# Values estimated by a neural network

formula & space group & case & method & remark & result \\
\hline
CaO(100) with a Pd(100) overlayer & - & - & ML-r2SCAN+rVV10 with HSE06 band edges & this method failed a lab check & φ$_{Bn}$ 2.94 eV \\
Be$_{2}$SiON$_{2}$ & P6$_{3}$mc & substitutional C impurity at the O site (CO) & ML-DD-RSH-CAM & further charges may be stable & (0/-) acceptor level above the valence band 3.18 eV \\
Pt$_{3}$Sn(111) in contact with CaMoO$_{4}$(112) (scheelite type) & - & - & ML-r2SCAN+rVV10 & this method failed a lab check & interfacial cleavage energy 0.62 J/m² \\
Rb2ZnZrF8 & I-4 & (100) surface & ML-r²SCAN & - & surface energy per unit area 0.34 J/m² \\